Output of a DFT surrogate for materials that may not exist (not first-principles results):

1. amorphous MoSrFeB (atomic ratio Mo:Sr:Fe:B = 35:20:17:28): ML-DFT (r2SCAN) (remark: a learned potential made the glass; the modulus is about 15% above a fully relaxed glass's) Young modulus 71 GPa
2. CsN3(100) [I4/mcm]/SiC2N4(111) [Pn-3m] stack: ML-r2SCAN+rVV10 with HSE06 band edges band offset VBM(CsN3) − VBM(SiC2N4) 0.27 eV
3. thallium monotelluride [P63/mmc], (10-10) face: ML-RPBE RPBE-calculated hydrogen adsorption energy ΔE_H* 0.46 eV
4. ML phosphorene/In(001): ML-r2SCAN+rVV10 unrelaxed work of separation W_sep 0.47 J/m^2
5. neodymium indate [R3c], (11-20) face: an ML model of the study of adsorption in HSE06+D4 (starting from r2SCAN+rVV10's structures) HSE06-D4 adsorption energy of CO -0.72 eV
6. amorphous Hf64Ta27Al9 oxide: ML-r2SCAN+rVV10 (remark: a learned potential made the glass) material density 8.63 g/cm^3
7. P63cm GdInO3(11-20) on Fm-3m SnTe(110): ML-r2SCAN+rVV10 with HSE06 band edges (remark: 4f levels left out) band offset VBM(GdInO3) − VBM(SnTe) -3.32 eV
8. copper magnesium aluminum telluride (CuMgAlTe3) [P222]: ML-r2SCAN and r2SCAN+rVV10 ε_∞ 7.14
9. V2W7N10 [P4/nmm], (112) surface: ML-DFT-PBEsol workfunction 4.54 eV
10. Zr8Mn9SnRh3 intermetallic [I4/mmm]: ML-DFT (r2SCAN) shear modulus μ 61 GPa
11. ThN(100) [Fm-3m]/CsS(011) [Immm] contact: ML-r2SCAN+rVV10 with HSE06 band edges (remark: this method failed a lab check) φ_Bn 0.79 eV
12. GaP(110) covered by Er: ML-DFT (r2SCAN) interface energy -3.10 J/m^2